Estimates, from a fitted model

Yes — the room-temperature ML-estimated band-gap energy of Dy3Y8Ga3As2S24 is 2.7 eV.